1. Sc2SeTe2 in Immm, orthorhombic, interstitial selenium: ML-DD-RSH-CAM (remark: further charges may be stable) charge-state transition level (0/−1) referenced to the VBM 0.81 eV
2. Cu2BaSiTe2S2 in I41/amd, tetragonal, nitrogen substitutional on sulfur: ML-r2SCAN with HSE06 band edges (remark: further charges may be stable) charge-state transition level (0/−1) referenced to the VBM 0.25 eV
3. BaZr(PO4)2 in P-1, triclinic, silver substitutional on barium: ML-DD-RSH-CAM (remark: further charges may be stable) charge-state transition level (0/−1) referenced to the VBM 3.08 eV
4. WMoS4 in Amm2, Se on W's site: ML-hybrid DFT (HSE06) (remark: further charges may be stable) charge-state transition level (0/−1) referenced to the VBM 0.74 eV
5. silver scandium selenide AgScSe2 in P-3m1, trigonal, fluorine substitutional on selenium: ML-hybrid DFT (HSE06) (remark: further charges may be stable) charge-state transition level (0/−1) referenced to the VBM 1.46 eV
6. PtTeS4 in C2/m, monoclinic, tellurium monovacancy: ML-hybrid DFT (HSE06) (remark: further charges may be stable) charge-state transition level (0/−1) referenced to the VBM 0.51 eV
7. KNaLaNbO5 in P4/nmm, tetragonal, hafnium substitutional on niobium: ML-DD-RSH-CAM (remark: further charges may be stable) charge-state transition level (0/−1) referenced to the VBM 2.56 eV
8. strontium yttrium rhodium oxide Sr3YRhO6 in R-3c, rhombohedral, nitrogen substitutional on oxygen: ML-hybrid DFT (HSE06) (remark: further charges may be stable) charge-state transition level (0/−1) referenced to the VBM 1.72 eV
9. Cu2Al2SeS3 in C2, monoclinic, fluorine substitutional on sulfur: ML-hybrid DFT (HSE06) (remark: further charges may be stable) charge-state transition level (0/−1) referenced to the VBM 2.07 eV
10. tantalum platinum sulfide Ta2Pt3S8 in Pbam, orthorhombic, antisite sulfur on the tantalum sublattice: ML-DD-RSH-CAM (remark: further charges may be stable) charge-state transition level (0/−1) referenced to the VBM 1.03 eV
11. Ga2O3 (gallia) in R-3c, rhombohedral, magnesium substitutional on gallium: ML-hybrid DFT (HSE06) (remark: further charges may be stable) charge-state transition level (0/−1) referenced to the VBM 0.64 eV
12. Ca2MgWO6 in P21/c, Fe on Ca's site: ML-DD-RSH-CAM (remark: further charges may be stable) charge-state transition level (0/−1) referenced to the VBM 5.67 eV
13. Ga7AlAs8 in F-43m, N on As's site: ML-r2SCAN with HSE06 band edges (remark: further charges may be stable) charge-state transition level (0/−1) referenced to the VBM 1.38 eV
14. SrGa2Ge2O8 in P21/c, monoclinic, bromine substitutional on oxygen: ML-DD-RSH-CAM (remark: further charges may be stable) charge-state transition level (0/−1) referenced to the VBM 6.27 eV
15. Ca5Sn2As6 in Pbam, Li on Ca's site: ML-hybrid DFT (HSE06) (remark: further charges may be stable) charge-state transition level (0/−1) referenced to the VBM 0.01 eV
16. Te (tellurium) in P3121, trigonal, substitutional arsenic: ML-r2SCAN+rVV10 with HSE06 band edges (remark: further charges may be stable) charge-state transition level (0/−1) referenced to the VBM 0.00 eV
17. Cu2CdGeSe2S2 in Fmm2, orthorhombic, phosphorus substitutional on selenium: ML-r2SCAN with HSE06 band edges (remark: further charges may be stable) charge-state transition level (0/−1) referenced to the VBM 0.39 eV
18. Al2GeSe in I-42d, tetragonal, nitrogen substitutional on selenium: ML-r2SCAN with HSE06 band edges (remark: further charges may be stable) charge-state transition level (0/−1) referenced to the VBM 0.04 eV
19. barium copper oxide BaCu2O2 in I41/amd, tetragonal, hydrogen interstitial defect: ML-DD-RSH-CAM (remark: further charges may be stable) charge-state transition level (0/−1) referenced to the VBM 2.81 eV
20. strontium tungsten oxide SrW2O6 in C2/m, monoclinic, oxygen monovacancy: ML-r2SCAN with HSE06 band edges (remark: further charges may be stable) charge-state transition level (0/−1) referenced to the VBM 2.15 eV
21. BaAcAuTeSe2 in Cmcm, Ba vacancy: ML-r2SCAN+rVV10 with HSE06 band edges (remark: further charges may be stable) charge-state transition level (0/−1) referenced to the VBM 0.08 eV
22. C14H18N4Se2 in P-62c, hexagonal, nitrogen monovacancy: ML-r2SCAN with HSE06 band edges (remark: further charges may be stable) charge-state transition level (0/−1) referenced to the VBM 2.67 eV
23. barium dysprosium indium oxide BaDyInO4 in P-1, triclinic, zirconium substitutional on dysprosium: ML-r2SCAN with HSE06 band edges (remark: further charges may be stable; 4f levels left out) charge-state transition level (0/−1) referenced to the VBM 3.99 eV
24. SiO2 (silicon(IV) oxide) in C2/c, monoclinic, nitrogen substitutional on silicon: ML-DD-RSH-CAM (remark: further charges may be stable) charge-state transition level (0/−1) referenced to the VBM 5.97 eV